| crystal | space group | method | result |
|---|---|---|---|
| AgPd<sub>6</sub>Pt | P4/mmm | ML-DFT-r2SCAN | ρλ product along the best axis 8 ×10⁻¹⁶ Ω m² |
| Hf10Al2Ga3P5Ru5 | P4mm | ML-DFT-r2SCAN | visible light transmittance of a 10 nm film 22 % |
| CaO<sub>3</sub>Zn<sub>2</sub> | Cc | ML-r2SCAN+U+rVV10 | mean vibrational frequency 307 cm⁻¹ |
| Ge<sub>2</sub>Mg<sub>4</sub>Zn | R-3m | ML-DFT-r2SCAN | ε<sub>2</sub> at 1.25 eV excluding the intraband (Drude) term 15 |
| BaCe<sub>2</sub>Rh<sub>2</sub> | C2/c | ML-DFT-r2SCAN | Pugh ratio (K/G) 3.0 |
| CrSe<sub>5</sub>Ta | P2<sub>1</sub>/m | ML-r2SCAN+rVV10 | widest phononic band gap 12 cm⁻¹ |
| RuAs2 | P21/c | ML-DFT-r2SCAN | F<sub>vib</sub> including zero-point energy at 600 K -113 meV atom⁻¹ |
| Ge<sub>11</sub>Mn<sub>12</sub>MoY<sub>2</sub> | P6mm | ML-DFT-r2SCAN | smallest principal plasma frequency 1.2 eV |